# Approximate values from a learned model

When amorphous Pb98Ta2 oxide is calculated with ML-r2SCAN with HSE06's shift (remark: a learned potential made the glass; this method failed a lab check), the predicted Tauc bandgap E_g is 2.6 eV.

We ran ML-r2SCAN with HSE06's shift on amorphous Zn-In-W-O (cation ratio Zn:In:W = 69:18:13) (remark: a learned potential made the glass; this method failed a lab check) and found that its predicted Tauc bandgap E_g is 3.0 eV.

We ran ML-r2SCAN with HSE06's shift on amorphous Si₁₂.₅Al₁₀.₂W₁₀.₂O₅₉N₈ (remark: a learned potential made the glass; this method failed a lab check) and found that its predicted Tauc bandgap E_g is 4.1 eV.

When amorphous Si₂₀.₁Hf₁₁.₁Zr₃.₂B₁.₄O₅₀.₇N₁₃.₅ is calculated with ML-r2SCAN with HSE06's shift (remark: a learned potential made the glass; this method failed a lab check), the predicted Tauc bandgap E_g is 4.5 eV.

We ran ML-r2SCAN with HSE06's shift on amorphous Hf-La-Zr-O (cation ratio Hf:La:Zr = 56:36:8) (remark: a learned potential made the glass; this method failed a lab check) and found that its predicted Tauc bandgap E_g is 5.4 eV.

When amorphous Mo89Hf11 oxide is calculated with ML-r2SCAN with HSE06's shift (remark: a learned potential made the glass; this method failed a lab check), the predicted Tauc bandgap E_g is 3.9 eV.

We ran ML-r2SCAN with HSE06's shift on amorphous bismuth-arsenic-selenium (55 at.% Bi, 3 at.% As and 42 at.% Se) (remark: a learned potential made the glass; this method failed a lab check) and found that its predicted Tauc bandgap E_g is 0.9 eV.

We ran ML-r2SCAN with HSE06's shift on amorphous Pb-Bi-O (cation ratio Pb:Bi = 62:38) (remark: a learned potential made the glass; this method failed a lab check) and found that its predicted Tauc bandgap E_g is 2.7 eV.

When amorphous Si89Y11 oxynitride with 23% N is calculated with ML-r2SCAN with HSE06's shift (remark: a learned potential made the glass; this method failed a lab check), the predicted Tauc bandgap E_g is 5.4 eV.

We ran ML-r2SCAN with HSE06's shift on amorphous (Te₀.₅₅Ti₀.₄₅)O₂ (remark: a learned potential made the glass; this method failed a lab check) and found that its predicted Tauc bandgap E_g is 3.6 eV.

When amorphous Ge13S84Se3 is calculated with ML-r2SCAN with HSE06's shift (remark: a learned potential made the glass; this method failed a lab check), the predicted Tauc bandgap E_g is 2.4 eV.

We ran ML-r2SCAN with HSE06's shift on amorphous Hf84Sn16 oxynitride with 19% N (remark: a learned potential made the glass; this method failed a lab check) and found that its predicted Tauc bandgap E_g is 3.6 eV.